A fitted model's guesses for materials that may not exist.

formula  functional  remark  predicted Tauc bandgap E_g [eV]
a-Sb₉P₂₂S₆₉ (at.%)  ML-r²SCAN with HSE06's shift  a learned potential made the glass; this method failed a lab check  2.39
a-Si₀.₈₇Ti₀.₀₈La₀.₀₅O₀.₅₉N₀.₉₂₃  ML-r²SCAN with HSE06's shift  a learned potential made the glass; this method failed a lab check  3.60
a-Nb₃₃Ga₁₇S₅₀ (at.%)  ML-r²SCAN with HSE06's shift  a learned potential made the glass; this method failed a lab check  2.10
a-(CaO)₀.₃₈(SiO₂)₀.₃₅₄(Nb₂O₅)₀.₁₇₁(P₂O₅)₀.₀₉₅  ML-r²SCAN with HSE06's shift  a learned potential made the glass; this method failed a lab check  4.70
amorphous Nb41Hf41Zn18 oxide  ML-r²SCAN with HSE06's shift  a learned potential made the glass; this method failed a lab check  4.31
amorphous As14Mg10Te58S18  ML-r²SCAN with HSE06's shift  a learned potential made the glass; this method failed a lab check  0.78
a-Ga₂₆Ge₃Se₆₆S₅ (at.%)  ML-r²SCAN with HSE06's shift  a learned potential made the glass; this method failed a lab check  1.44
a-(GeO₂)₀.₆₅(WO₃)₀.₃₁(ZnO)₀.₀₄  ML-r²SCAN with HSE06's shift  a learned potential made the glass; this method failed a lab check  4.45
a-Si₀.₈₂Mg₀.₁₈O₀.₉₂₉N₀.₅₉₄  ML-r²SCAN with HSE06's shift  a learned potential made the glass; this method failed a lab check  5.32
amorphous Zr67La33 oxide  ML-r²SCAN with HSE06's shift  a learned potential made the glass; this method failed a lab check  5.20
amorphous Si61Sc39 oxide  ML-r²SCAN with HSE06's shift  a learned potential made the glass; this method failed a lab check  6.09
a-La₁₈Te₂₄S₅₈ (at.%)  ML-r²SCAN with HSE06's shift  a learned potential made the glass; this method failed a lab check  1.35
a-(TiO₂)₀.₃₅₁(Al₂O₃)₀.₁₇₅(ZrO₂)₀.₃₅₁(La₂O₃)₀.₁₂₃  ML-r²SCAN with HSE06's shift  a learned potential made the glass; this method failed a lab check  4.53
a-Ti₄₂Si₁₇Se₄₁ (at.%)  ML-r²SCAN with HSE06's shift  a learned potential made the glass; this method failed a lab check  2.22
a-TiO₀.₉₁₈N₀.₇₂₁  ML-r²SCAN with HSE06's shift  a learned potential made the glass; this method failed a lab check  2.92
a-Ge₆Sb₁₄S₈₀ (at.%)  ML-r²SCAN with HSE06's shift  a learned potential made the glass; this method failed a lab check  2.02